Rough figures, taken from calculations and perturbed at random

## alpha-quartz SiO2 in P3221, As on Si's site next to interstitial O
approximate HSE06 results
remark: the host may rearrange around As_Si–O_i(-3); As_Si–O_i(-3) may not be converged
binding energy (positive if they attract) (As_Si(-1) + O_i(-2) → As_Si–O_i(-3)): -1.27 eV

## wurtzite aluminum nitride, (B_Al + Ca_Al) complex
approximate HSE06 results
binding energy (positive if they attract) (B_Al(+1) + Ca_Al(0) → B_Al–Ca_Al(+1)): 0.9 eV

## α-Al2O3 in R-3c, C on Al's site next to N on O's site
approximate HSE06 results
remark: C_Al–N_O(-6) can rearrange into a lower defect; C_Al–N_O(-6) has rearranged away from the named sites; some electrons of C_Al–N_O(-6) may be the host's own; C_Al–N_O(-6) may not be converged; the host may rearrange around C_Al–N_O(-6); the host may rearrange around C_Al(-3)
binding energy (positive if they attract) (C_Al(-3) + N_O(-1) + 2 e⁻ → C_Al–N_O(-6)): 0.35 eV

## rutile titanium dioxide, Br hopping between interstitial positions, 1+ charge state
approximate r2SCAN results
migration barrier (in all three dimensions): 1.3 eV

## hexagonal lanthanum oxide in P-3m1, (Hf_La + O_i) complex
approximate HSE06 results
remark: the host may rearrange around Hf_La–O_i(-3)
transition level above valence band (-1/-3): 5.45 eV

## β-gallium oxide, (Ti_Ga + v_O) complex
approximate HSE06 results
binding energy (positive if they attract) (Ti_Ga(0) + v_O(0) → Ti_Ga–v_O(0)): -0.43 eV

## CoSi2 in Fm-3m, W migration by the vacancy mechanism, fluorite-type, on Co's site, paired with a vacancy of Co
approximate r2SCAN results
migration barrier (in all three dimensions): 2.24 eV

## monoclinic HZO in Pc, (La_Hf + Ta_Hf) complex, an ordered alloy
approximate HSE06 results
remark: the host may rearrange around La_Hf–Ta_Hf(+2)
transition level above valence band (+2/+1): 0.62 eV

## zinc-blende SiGe, (Ga_Si + P_Si) complex, an ordered alloy
approximate HSE06 results
remark: Ga_Si–P_Si(0) can rearrange into a lower defect; P_Si(+1) can rearrange into a lower defect
binding energy (positive if they attract) (Ga_Si(-1) + P_Si(+1) → Ga_Si–P_Si(0)): 0.03 eV

## m-zirconia, (Hf_Zr + Ti_Zr) complex
approximate HSE06 results
transition level below conduction band (0/-1): 1.36 eV

## zinc-blende ZnSe in F-43m, Al on Zn's site next to Li on Zn's site
approximate HSE06 results
binding energy (positive if they attract) (between neutral defects): 2.59 eV

## hafnon (hafnium silicate), (La_Hf + La_Hf) complex
approximate HSE06 results
binding energy (positive if they attract) (between neutral defects): 0.36 eV

## orthorhombic hafnium oxide in Pca21, (C_O + Zr_Hf) complex
approximate HSE06 results
remark: C_O–Zr_Hf(+6) has rearranged away from the named sites; the host may rearrange around C_O–Zr_Hf(+6); C_O–Zr_Hf(+6) may not be converged; the host may rearrange around C_O(+6); C_O(+6) may not be converged
binding energy (positive if they attract) (C_O(+6) + Zr_Hf(0) → C_O–Zr_Hf(+6)): 0.13 eV

## beta-silicon nitride in P63/m, (Al_Si + Si_N) complex
approximate HSE06 results
transition level above valence band (0/-2): 3.52 eV

## bcc tantalum, B hopping between interstitial positions
approximate r2SCAN results
migration barrier (in all three dimensions): 0.87 eV

## wurtzite gallium nitride in P63mc, (C_N + Ca_Ga) complex
approximate HSE06 results
remark: C_N–Ca_Ga(+4) may not be converged; the host may rearrange around C_N(+3)
binding energy (positive if they attract) (C_N(+3) + Ca_Ga(+1) → C_N–Ca_Ga(+4)): 3.5 eV

## monoclinic IGZO in P2/m, (Al_Zn + Ga_Zn) complex, an ordered alloy
approximate HSE06 results
binding energy (positive if they attract) (between neutral defects): -0.7 eV

## zinc-blende cadmium telluride, (Ag_Cd + In_Cd) complex
approximate HSE06 results
binding energy (positive if they attract) (Ag_Cd(-1) + In_Cd(+1) → Ag_Cd–In_Cd(0)): 0.27 eV

## tetragonal rutile tin dioxide, (Sb_Sn + Sb_Sn) complex
approximate HSE06 results
binding energy (positive if they attract) (Sb_Sn(+1) + Sb_Sn(+1) → Sb_Sn–Sb_Sn(+2)): 0.28 eV

## diamond (carbon), (Ge_C + Mg_C) complex
approximate HSE06 results
transition level above valence band (0/-1): 4.42 eV

## diamond-cubic germanium in Fd-3m, (In_Ge + Li_i) complex
approximate HSE06 results
binding energy (positive if they attract) (In_Ge(-1) + Li_i(+1) → In_Ge–Li_i(0)): 0.44 eV

## 4H-SiC in P63mc, F on C's site next to a vacancy of Si
approximate HSE06 results
transition level above valence band (+2/+1): 0.4 eV

## ordered zinc-blende InGaAs2, Ru hopping between interstitial positions, 1+ charge state, unpaired electrons: 1
approximate HSE06 results
remark: The search reached its limit of time before it had tried every likely hop, so a lower path is likelier than usual
migration barrier (within the (0 0 1) plane): 0.73 eV

## diamond cubic silicon, (Te_Si + v_Si) complex
approximate HSE06 results
transition level above valence band (-1/-2): 1.06 eV